Within ML-r2SCAN+rVV10, amorphous B<sub>0.45</sub>Si<sub>0.35</sub>Al<sub>0.2</sub>O<sub>1.68</sub> (remark: a learned potential made the glass) is found to have a ρ of 2.13 g/cm³.

Within ML-r2SCAN+rVV10, amorphous Al45Sc32P20Co3 oxide (remark: a learned potential made the glass) is found to have a ρ of 3.22 g/cm³.

Within ML-r2SCAN+rVV10, amorphous Te<sub>0.59</sub>Ga<sub>0.32</sub>Se<sub>0.09</sub> (remark: a learned potential made the glass) is found to have a ρ of 5.31 g/cm³.

Within ML-r2SCAN+rVV10, amorphous Zr91Al9 oxide (remark: a learned potential made the glass) is found to have a ρ of 5.36 g/cm³.

amorphous Hf<sub>0.5</sub>Si<sub>0.26</sub>Zr<sub>0.24</sub>O<sub>x</sub> was studied in ML-r2SCAN+rVV10 (remark: a learned potential made the glass), where its ρ equals 6.60 g/cm³.

amorphous Zr49Hf24Al15Ta12 oxide was studied in ML-r2SCAN+rVV10 (remark: a learned potential made the glass), where its ρ equals 6.60 g/cm³.

Within ML-r2SCAN+rVV10, amorphous Hf<sub>0.87</sub>Ti<sub>0.08</sub>Al<sub>0.05</sub>O<sub>x</sub> (remark: a learned potential made the glass) is found to have a ρ of 8.89 g/cm³.

amorphous silicon zirconium niobium oxynitride (Si<sub>0.69</sub>Zr<sub>0.23</sub>Nb<sub>0.08</sub>O<sub>1.36</sub>N<sub>0.453</sub>) was studied in ML-r2SCAN+rVV10 (remark: a learned potential made the glass), where its ρ equals 3.40 g/cm³.

Within ML-r2SCAN+rVV10, amorphous silicon boron zirconium oxynitride (Si<sub>0.86</sub>B<sub>0.08</sub>Zr<sub>0.06</sub>O<sub>0.784</sub>N<sub>0.784</sub>) (remark: a learned potential made the glass) is found to have a ρ of 2.84 g/cm³.

Within ML-r2SCAN+rVV10, amorphous Se<sub>0.46</sub>Te<sub>0.32</sub>P<sub>0.22</sub> (remark: a learned potential made the glass) is found to have a ρ of 4.51 g/cm³.

Within ML-r2SCAN+rVV10, amorphous InSnZnO<sub>x</sub> (In:Sn:Zn = 39:34:27) (remark: a learned potential made the glass) is found to have a ρ of 6.54 g/cm³.

amorphous Hf<sub>0.75</sub>Al<sub>0.17</sub>Zr<sub>0.05</sub>Si<sub>0.03</sub>O<sub>1.92</sub> was studied in ML-r2SCAN+rVV10 (remark: a learned potential made the glass), where its ρ equals 8.28 g/cm³.